Estimates, from a fitted model

# ML-estimated band gap [eV]; ML-estimated Debye temperature [K]; ML-estimated thermal conductivity [W/(cm K)]; ML-estimated high-frequency dielectric constant; ML-estimated heat of formation [eV atom⁻¹]
Ho<sub>0.96</sub>Gd<sub>0.04</sub>N: 1.73, 475, 0.068, 9, -1.95
BaTiN2 (P4/nmm): 1.60, 383, 0.053, 7.0, -1.48
RbPS<sub>6</sub>: 2.85, 194, 0.0103, 4.2, -0.56
Cs<sub>2</sub>Sb<sub>2</sub>SBr<sub>12</sub>: 2.29, 116, 0.00381, 4.6, -0.83
ordered Al<sub>0.5</sub>In<sub>0.5</sub>As: 1.56, 301, 0.080, 10, -0.44
Fe<sub>3</sub>Ga<sub>2</sub>Ge<sub>3</sub>O<sub>12</sub> (Ia-3d): 2.64, 539, 0.0397, 3.8, -1.91
K5.9YbAg0.1P2: 0.79, 173, 0.0103, 6.7, -0.44
Cu3NbS3.82Se0.18: 2.54, 289, 0.0354, 5.7, -0.71
Ba0.024Pb0.376Ca0.3Sr0.3MoO4: 3.52, 315, 0.0186, 4.2, -2.32
Fe<sub>0.9</sub>Mg<sub>0.1</sub>Br<sub>2</sub>: 3.81, 165, 0.0163, 3.9, -0.90
ZnIn<sub>2</sub>Se<sub>3.6</sub>Te<sub>0.4</sub>: 1.78, 203, 0.0204, 6.7, -0.69
MgBe<sub>2</sub>ZnTe<sub>4</sub>: 2.76, 256, 0.060, 6.4, -0.60
K<sub>2</sub>Sc<sub>7.52</sub>Y<sub>0.48</sub>Se<sub>13</sub>: 1.48, 252, 0.0195, 6.7, -1.88
EuAs2Al2: 0.76, 305, 0.060, 10, -0.90
Li<sub>1.6</sub>Na<sub>0.4</sub>TeMo<sub>3</sub>O<sub>8</sub>: 1.53, 336, 0.0279, 5.3, -1.96
Hg<sub>4</sub>CdGaScS<sub>8</sub>: 1.97, 194, 0.0062, 6.7, -0.71